Estimates from a network trained on simulations:

With ML-DFT (r2SCAN), we obtain for triclinic Re1 S1 Se1(0 0 1) [P1̄, #2] a surface energy σ of 0.06 J/m².
Calculations on orthorhombic O4 Sr2 Th1(0 1 0) [Pbam, #55] with ML-DFT (r2SCAN) yield a surface energy σ of 1.01 J/m².
Calculations on the (11-1) surface of SrPbCa2In2O8 [P2/m] with ML-DFT (r2SCAN) yield a surface energy σ of 0.96 J/m².
With ML-r²SCAN+rVV10, we obtain for the (23-1) surface of Rb2CeSnS4 [P2/m] a surface energy σ of 0.39 J/m².